# ML estimates for known or invented materials (not calculations)

Calculations on a stack of two CoNiS4 monolayers with ML-r²SCAN+rVV10 (remark: this method failed a lab check) yield a work of separation of 0.791 J/m². Calculations on Ba3SrSb4Te6O4 (C2/m, No. 12) with ML-r²SCAN yield an electron effective mass of 0.224 electron masses. Calculations on LiGa(111) [Fd-3m] on top of lanthanum niobate (22-1) [C2/c] with ML-r²SCAN+rVV10 with HSE06 band edges (remark: this method failed a lab check) yield an electron barrier of 0.82 eV. Calculations on a (010)-oriented AgCu2Br3 surface (Cmcm, No. 63) with ML-r²SCAN+rVV10 yield an ionization energy of 5.43 eV. Calculations on an oxygen-site vacancy (V_O) in Zr(TeO3)2 (P2_1/c, No. 14) (in the growth limit that most favours this defect) with ML-r²SCAN with HSE06 band edges (remark: further charges may be stable) yield a formation energy with Fermi level in mid gap of 1.46 eV. Calculations on a scandium trialuminide (111) coating on anti-anatase-structured dimolybdenum nitride (001) with ML-r²SCAN+rVV10 (remark: this method failed a lab check) yield a work of separation of 2.92 J/m². Calculations on K2CdIn3TeAs4 (P-1, No. 2) with ML-r²SCAN+rVV10 yield a shear modulus of 14.3 GPa. Calculations on titanium disilicide (001) [Fddd] on top of copper indium oxide (01-12) [R-3m] with ML-r²SCAN+rVV10 with HSE06 band edges (remark: this method failed a lab check) yield an electron barrier of 0.19 eV. With ML-r²SCAN+rVV10 with HSE06 band edges, we obtain for aluminum(110) [Fm-3m] on top of Ge4As2Te7(0001) [R-3m] (remark: this method failed a lab check) an electron barrier of 0.01 eV. With ML-r²SCAN, we obtain for Sr2Mg12Si7 (P-6, No. 174) a bulk modulus of 56 GPa. With ML-r²SCAN, we obtain for a neutral phosphorus-site vacancy (V_P) in NbSi2P4 (P6_3/mmc, No. 194) (P-rich growth conditions) a formation energy of 2.23 eV. Calculations on a-Lu–Nb–O (30.1 at.% Lu, 7.1 at.% Nb and 62.8 at.% O) with ML-r²SCAN with HSE06's shift (remark: a learned potential made the glass; this method failed a lab check) yield an estimated Tauc gap of 4.47 eV.